{"compound": "film of SmSF(001) on AgGaS2(110), lattice match 3", "method": "ML-r2SCAN+rVV10", "remark": "this method failed a lab check", "work of separation [J/m²]": 0.63}
{"compound": "ML SnS2/Al(111)", "method": "ML-r2SCAN+rVV10", "unrelaxed work of separation [J/m²]": 6.66}
{"compound": "CdSnTe2", "space_group": "P4/mmm", "method": "ML-HSE06", "predicted band gap [eV]": 0.00}
{"compound": "cubic ZrNi4Ge", "space_group": "F-43m, #216", "method": "ML-r²SCAN", "bulk modulus [GPa]": 191}
{"compound": "Sc20Ru4Pt21Au3", "space_group": "Immm", "method": "ML-r²SCAN", "predicted band gap [eV]": 0.00}
{"compound": "monoclinic Mg12Al7Ga16N", "space_group": "P2/m, #10", "method": "ML-PBEsol + SOC", "phonon-limited resistivity at 300 K [μΩ cm]": 22.2}
{"compound": "monoclinic Cs2SiSe2S(010) surface", "space_group": "C2/m, #12", "method": "ML-r2SCAN+rVV10", "ionization energy [eV]": 4.26}
{"compound": "monoclinic MnNi2F8", "space_group": "C2/c, #15", "method": "ML-r2SCAN+U", "bulk modulus [GPa]": 65}